Estimates from a network trained on simulations (not calculations):

We ran ML-r2SCAN on cubic FrEu3F10 [Fm-3m] (at 300 K) and found that its isotopically pure lattice thermal conductivity is 2.11 W/(m K).

We ran ML-r2SCAN+rVV10 on amorphous Bi2O3–TiO2 (35.1 mol% Bi2O3, 64.9 mol% TiO2) (remark: a learned potential made the glass) and found that its Young's modulus is 74 GPa.

We ran ML-r2SCAN on Pt3In2 [P63/mmc] (remark: without LO-TO splitting) and found that its top optical phonon is 213 cm-1.

We ran ML-r2SCAN on La2Tc2Ni [Cmce] and found that its energy of formation is -0.09 eV/atom.

When the a-SiO2/a-HfO2 heterostructure with a ternary oxide interlayer of 75 cation% Tb and 25 cation% La is calculated with ML-r2SCAN (remark: a learned potential made the glass; this method failed a lab check; the HfO2 is largely crystalline), the threshold shift is -0.477 V.

When a Gd dopant on a Ca site in orthorhombic Ca2Sn is calculated with ML-r2SCAN with HSE06 band edges (remark: further charges may be stable; 4f levels left out), the transition level above valence band (+1/0) is 0.42 eV.

When tetragonal V5CrGa2 [I4/mmm] is calculated with ML-r2SCAN, the predicted band gap is 0.00 eV.

When an Al dopant on a Ge site in trigonal BaGeTeO6 [P312] is calculated with an ML model of the study of a defect (r2SCAN, against HSE06's band edges, with one trapped carrier's self-interaction removed) (remark: further charges may be stable), the defect's formation energy in mid-gap, under the growth that favours it is 0.44 eV.

When orthorhombic SrScPdRh2 [Imm2] is calculated with ML-r2SCAN, the energy of formation is -0.61 eV/atom.

We ran ML-r2SCAN on hexagonal Zr36Au17C18P [P-6m2] and found that its energy of formation is -0.79 eV/atom.

When molybdenum disilicide (110) (I4/mmm) grown on lanthanum oxytelluride (103) (I4/mmm), fit 4 is calculated with ML-r2SCAN+rVV10 (remark: this method failed a lab check), the work of separation is 1.25 J/m².

We ran ML-r2SCAN+rVV10 with HSE06 band edges on iron(110) on top of La-ended lanthanum oxyorthosilicate (010) and found that its electron barrier is 2.15 eV.